Note: every value here is a machine-learned estimate of the named method's result; none was calculated or measured. Some random noise has been added.

With the ML-r2SCAN+rVV10 functional, the relaxed separation work (lower of the values for leaving the impurity on the film or on the substrate) for a layer of Pt(111) on a substrate of GeO2(110) (rutile structure) with an amount of O equivalent to 1/4 ML sandwiched between them (remark: this method failed a lab check: a work of adhesion's change between two substrates) works out to 1.1 J/m2.
For Pd(111) on delafossite-type PtCoO2(11-20) with B at 12.1 atoms per nm² between them (remark: this method has passed no lab check, and failed one on pairs that react), the work of separation after relaxation at the ML-r2SCAN+rVV10 level of theory is 3.16 J/m².
Our ML-HSE06 estimate of the neutral-pair binding energy for the first-neighbour pair formed by an interstitial N atom and an interstitial B atom in TiO2 (I41/amd) is 3.5 eV.
The bulk-to-interface transfer energy (dopant energy at the best interface site minus that in the semiconductor) obtained with ML-r2SCAN for In substituting for Si at the interface of SiGe(110) with an overlayer of TiSi (remark: an idealized interface) is -1.20 eV.
According to ML-HSE06, the pair stabilization energy (energy saved by combining two neutral defects into a neutral complex) for Sn substituting for W and an extra B atom between lattice sites in adjacent positions in the bulk 2H-WS2 lattice equals 3.0 eV.
[ML-r2SCAN] The segregation energy (minimum dopant energy over interface sites minus its energy within the semiconductor) for As substituting for Si where IrSi meets Si(110) (remark: an idealized interface) is -0.9 eV.
What does ML-HSE06 give for the pair binding energy (neutral charge states, negative if unbound) of the product of one Cu atom in an interstitial position falling into the S vacancy in ZnS (F-43m)? 2.9 eV.
For a layer of NiAl(110) on a substrate of TaB(111) (CrB structure) with B at a coverage of 0.55 ML sandwiched between them (remark: not checked against measurements), the ML-r2SCAN relaxed interfacial work of separation is 2.9 J/m².
ML-r2SCAN predicts the relaxed film-substrate work of separation for baddeleyite-type HfO2(111) covered first with C at 3/4 monolayer coverage and then with NiAl(110) (remark: not checked against measurements) to be 0.1 J/m2.
Within the ML-HSE06 approximation, the sequential binding energy (energy with which the preformed neutral cluster holds one further neutral interstitial) for the defect in Ge made by adding one Ni atom in an interstitial position to the Te4V complex takes the value 1.00 eV.
The short answer is that the ML-HSE06 interstitial detachment energy (cost of moving the added interstitial far from the cluster, all species neutral) for germanium containing one Mn atom in an interstitial position attached to a dopant-vacancy complex of composition InV is about 2.7 eV.
